# Machine-learning estimates for materials that may not exist

## BaSrOTe (Cmcm, #63)
ML-r2SCAN results
ε_inf: 4.81

## Na₂MnF₄ (P4₁22, #91)
ML-HSE06, on the structure from r2SCAN+U results
ε_inf: 1.93

## Cs₂Na₃I₅ (C2/m, #12)
ML-r2SCAN and r2SCAN+rVV10 results
ε_inf: 3.03

## aluminum orthoniobate (AlNbO₄) (F4̄3m, #216)
ML-HSE06 results
ε_inf: 2.19